All values below are estimates from a machine-learned model of what the named method would give, not calculations or measurements. Some random noise has been added.

The short answer is that the ML-predicted HSE06 neutral complex binding energy for a single Co interstitial next to the Re-on-B substitution in zinc-blende BAs is 0.8 eV.
Q: What is the ML-predicted r2SCAN segregation energy (minimum dopant energy over interface sites minus its energy within the semiconductor) for Si on the Ge sublattice located at the Ge(001)/HfRh boundary (remark: an idealized interface)? A: -0.4 eV.
With the ML-predicted HSE06 functional, the defect binding energy (pair and separate parts all uncharged, positive means bound) for the first-neighbour pair formed by Cr at an interstitial site and the Sr-on-B substitution in cubic BN works out to 5.4 eV.
The ML-predicted HSE06 value of the pair dissociation energy (energy needed to split the neutral pair into isolated neutral defects) for Si (Fd-3m) containing an interstitial Mo atom and the Sb-on-Si substitution as nearest neighbours is about 0.1 eV.
For the neutral-pair binding energy of Cu2O with an extra Zn atom between lattice sites sitting right next to Co at a site normally held by Cu, ML-predicted HSE06 yields 1.8 eV.
We report the ML-predicted r2SCAN dopant segregation energy (best interface site relative to the semiconductor interior, negative if the interface is preferred) for P on a host lattice site in the interfacial region of Yb (fcc)/Si(001) (remark: an idealized interface) as -0.9 eV.
System: the Au interstitial at the interface of SiGe(001) with an overlayer of Nb5Si3 (remark: an idealized interface); functional: ML-predicted r2SCAN; interface segregation energy (referenced to the dopant inside the semiconductor, negative if the best interface site attracts it): about -3.0 eV.
Note that the ML-predicted r2SCAN+rVV10 relaxed adhesion energy (work per area to split the interface, minimized over which surface keeps the impurity) for an overlayer of Cu(001) on N-ended TaN(0001) (tungsten carbide structure) with F at a dose of 2.9e14 cm^-2 at the buried interface (remark: this method has passed no lab check, and failed one on pairs that react) is 2.1 J/m2.
The relaxed work of separation (cost per unit area of detaching the film, with the impurity on the more favourable face) that ML-predicted r2SCAN assigns to Pb(111) bonded to NaCl(110) (rock salt structure) with O at a coverage of 0.30 ML in between (remark: not checked against measurements) is 0.40 J/m².
For the interface between Cd(0001) and rhenium diboride-type ReB2(10-10) containing 5.6e14 S atoms per square centimetre (remark: this method has passed no lab check, and failed one on pairs that react), the work of separation (relaxed separated slabs minus the joined interface, per unit area, with the impurity on its preferred side) expected from ML-predicted r2SCAN+rVV10 is 1.2 J/m2.
System: the Cd_Ge substitutional defect next to one W atom in place of a host Ge atom in SiGe, ordered as zinc blende (the real alloy is random); functional: ML-predicted HSE06; binding energy (neutral pair relative to its separate neutral parts, positive if bound): about 0.28 eV.
ML-predicted r2SCAN+rVV10 film-substrate work of separation (including relaxation, with the impurity remaining on the surface where it is more stable) for the interface between Sn(100) and Ni2Si(210) (Co2Si structure) containing B at an areal density of 8.9 nm^-2 (remark: this method has passed no lab check, and failed one on pairs that react): 1.4 J/m2.
The predicted neutral complex binding energy for the first-neighbour pair formed by W at an interstitial site and a substitutional Cu atom in Ge, using ML-predicted HSE06, is 2.2 eV.
At the ML-predicted r2SCAN level, the solute segregation energy (energy with the dopant at its preferred interface site less that with it in the semiconductor) for Ga substituting for Si at the junction of amorphous Y2Zr2O7 and Si3Ge(001) (remark: an idealized interface; a learned potential made the glass) is 0.4 eV.
ML-predicted r2SCAN predicts the segregation energy per atom (most stable interface position minus a position inside the semiconductor) for RhGe on Ge(001) with an interstitial Mn atom at the interface (remark: an idealized interface) to be -2.9 eV.
